Surrogate-model predictions

Compound & Symmetry & System & Theory & Remark & Result \\
\hline
tungstenite (WS2) & P63/mmc & Cl at a site normally held by S and one Na atom in an interstitial position on neighbouring sites & ML-HSE06 & shallow levels aren't counted & +2/+1 charge-state transition energy above the VBM 0.72 eV \\
zinc-blende GaP & - & single C atom replacing Ga directly beside Re at a site normally held by Ga & ML-estimated HSE06 & shallow levels aren't counted & energy of the +2/+1 transition above the valence band top 0.64 eV \\
bulk 2H-MoS2 & - & C on S's site next to La on Mo's site & estimated HSE06 & shallow levels aren't counted & transition level above valence band (+1/0) 0.28 eV \\
theta-Al2O3 & C2/m & Si substituting for O immediately neighbouring an extra Mn atom between lattice sites & estimated HSE06 & shallow levels aren't counted & 0/-1 level, VBM-referenced 4.8 eV \\
wurtzite BeO & - & B on Be's site next to Sb on Be's site & surrogate HSE06 & shallow levels aren't counted & transition level above valence band (-4/-5) 9.42 eV \\
alpha-GaN & - & P occupying one N site and Y occupying one Ga site side by side & ML-predicted HSE06 & shallow levels aren't counted & ε(+1/0) above the valence band maximum 0.42 eV \\
quartz (SiO2) & P3221 & P-on-O substitution as a nearest neighbour of the P-on-Si substitution & surrogate HSE06 & shallow levels aren't counted & ε(0/-2) referenced to the valence band edge 6.93 eV \\
HfZrO4 & Pc & Fe_Hf-Co_i pair, an ordered alloy & surrogate HSE06 & shallow levels aren't counted & 0/-1 level relative to the VBM 3.32 eV \\